Neural-network predictions for real and hypothetical materials (not first-principles results):

SrZrO3 (P21/c), (001) surface, from the bulk band edges by ML-DFT (r2SCAN) -> ionization energy 5.6 eV
a-As28Ga23Se49 by ML-DFT (r2SCAN) (remark: a learned potential made the glass) -> static dielectric constant 13
orthorhombic PbNa4O4 (Cmcm) by ML-DFT (r2SCAN) -> hole mass 8 m_e
MnGe3Mo2O10 (R-3) by ML-DFT (r2SCAN) -> energy of formation -1.9 eV/atom
amorphous W43S57 by ML-DFT (r2SCAN) (remark: a learned potential made the glass) -> static dielectric constant 15
hexagonal AuGa8Hf2Tm2Sr2(21-31) surface (P6/mmm) by ML-DFT (r2SCAN) -> surface energy 1.2 J/m2
rhombohedral InSiSe (R-3m) by ML-DD-RSH-CAM with spin-orbit coupling -> predicted band gap 1.4 eV
tetragonal InBe2As2F (I-42d) by ML-r2SCAN+rVV10 -> energy of formation -0.9 eV/atom
orthorhombic Sn7Fe2Sr3(110) surface (Cmmm) by ML-DFT (r2SCAN) -> work function 3.5 eV
monoclinic CdMg4Te5 (P21) by ML-r2SCAN+rVV10 -> hole mass 1.1 m_e
BiRhSe (Pbca) by ML-r2SCAN+rVV10 -> hole mass 0.5 m_e
WSe2 monolayer/amorphous Dy2Si2O7 interface by ML-r2SCAN with hybrid band edges (remark: a learned potential made the glass; this method failed a lab check; 4f levels left out) -> electron barrier 2.1 eV
Cs2GeCl4 (P1) by ML-hybrid DFT (HSE06) -> predicted band gap 4.1 eV
rhombohedral AuPd8Sr3 (R-3m) by ML-DFT (r2SCAN) -> predicted band gap 0.0 eV
orthorhombic Ta2TbLi2PO10 (Pmc21) by ML-DFT (r2SCAN) (remark: without LO-TO splitting) -> top optical phonon 1099 cm-1
triclinic SnIr2BaSeS3 (P1), nitrogen atom occupying a sulfur lattice site by ML-hybrid DFT (HSE06) (remark: further charges may be stable) -> transition level above valence band (0/-1) 0.4 eV